# Output of a DFT surrogate for real and hypothetical materials

When GeAs3S6 (R3) is calculated with ML-HSE06, the estimated VBM–CBM gap is 0.04 eV.
We ran ML-G0W0 with spin-orbit coupling on monoclinic Rb8Bi3Ta5O24 (C2/m) and found that its estimated VBM–CBM gap is 2.94 eV.
When Cu2Mn2W3MoO16 (P1) is calculated with ML-HSE06, the estimated VBM–CBM gap is 2.08 eV.
We ran ML-G0W0 with spin-orbit coupling on orthorhombic BaLuAgTe3 (Cmcm) and found that its estimated VBM–CBM gap is 1.54 eV.
We ran ML-DD-RSH-CAM with spin-orbit coupling on monoclinic Rb17Fe5O16 (Cm) and found that its estimated VBM–CBM gap is 4.92 eV.
When triclinic C12H15N5O5 (P-1) is calculated with ML-HSE06, the estimated VBM–CBM gap is 3.39 eV.
We ran ML-HSE06 on double perovskite Ba2TmNbO6 (remark: 4f levels left out) and found that its estimated VBM–CBM gap is 4.50 eV.
When hexagonal TlGdTe2 (P6_3/mmc) is calculated with ML-HSE06, the estimated VBM–CBM gap is 1.12 eV.
When rhombohedral BaNb2V2O11 (R-3m) is calculated with ML-HSE06, the estimated VBM–CBM gap is 3.61 eV.
We ran ML-HSE06 on orthorhombic Sr3Hf2V4Cr2O23 (Cmm2) and found that its estimated VBM–CBM gap is 3.32 eV.
When cubic K4PbPu3O12 (Im-3m) is calculated with ML-HSE06, the estimated VBM–CBM gap is 1.91 eV.
We ran ML-HSE06 on orthorhombic K3Al2Sb3 (Cmcm) and found that its estimated VBM–CBM gap is 1.18 eV.
When tetragonal BaSr2Sn2RuO9 (P4/mmm) is calculated with ML-GW (G0W0 from r2SCAN), the estimated VBM–CBM gap is 1.38 eV.
When CaRh4O7 (C2/c) is calculated with ML-HSE06, the estimated VBM–CBM gap is 2.10 eV.
When monoclinic Sc3In2Bi3Sb2Se11 (P2_1/m) is calculated with ML-evGW0, the estimated VBM–CBM gap is 0.90 eV.
We ran ML-HSE06 on orthorhombic Rb2GeCl4 (Pnma) and found that its estimated VBM–CBM gap is 4.60 eV.
When tetragonal Mg(NH2)2 (I-42d) is calculated with ML-HSE06, the estimated VBM–CBM gap is 4.55 eV.
We ran ML-HSE06 on trigonal La3GdZr2N6 (P-3m1) and found that its estimated VBM–CBM gap is 0.00 eV.
We ran ML-HSE06 on monoclinic Ce3Si2Se8Br (C2/c) and found that its estimated VBM–CBM gap is 3.23 eV.
We ran ML-HSE06 on orthorhombic Cu7Ca3O10 (Cmmm) and found that its estimated VBM–CBM gap is 2.51 eV.
When monoclinic TlPm3Te2 (C2/c) is calculated with ML-HSE06 (remark: 4f levels left out), the estimated VBM–CBM gap is 0.00 eV.
We ran ML-HSE06 on CuCr2AsSe2 (I-4m2) and found that its estimated VBM–CBM gap is 0.00 eV.
When rhombohedral Pr6CrO12 (R-3) is calculated with ML-HSE06 (remark: 4f levels left out), the estimated VBM–CBM gap is 1.78 eV.
We ran ML-HSE06 on Cd12Zn4Se15S (R3m) and found that its estimated VBM–CBM gap is 1.65 eV.
We ran ML-HSE06 on monoclinic TlVBeSnS4 (Pc) and found that its estimated VBM–CBM gap is 1.66 eV.
We ran ML-HSE06 on tetragonal AgMgRhF6 (P4_2nm) and found that its estimated VBM–CBM gap is 3.61 eV.
When Ca5Ta2O9 (C2/c) is calculated with ML-HSE06, the estimated VBM–CBM gap is 1.30 eV.
We ran ML-HSE06 on triclinic CaCu2SnS4 (P1) and found that its estimated VBM–CBM gap is 1.83 eV.
When monoclinic CaLaY3Ge3O13 (P2_1/m) is calculated with ML-HSE06, the estimated VBM–CBM gap is 5.66 eV.
We ran ML-HSE06 on C10H10Br2Cu2N2 (P-1) and found that its estimated VBM–CBM gap is 2.78 eV.
When tetragonal NbAg3Mo2As2O15 (P4/nmm) is calculated with ML-HSE06, the estimated VBM–CBM gap is 3.15 eV.
We ran ML-HSE06 on tetragonal Mg2Cd2TeSe3 (P-4m2) and found that its estimated VBM–CBM gap is 1.99 eV.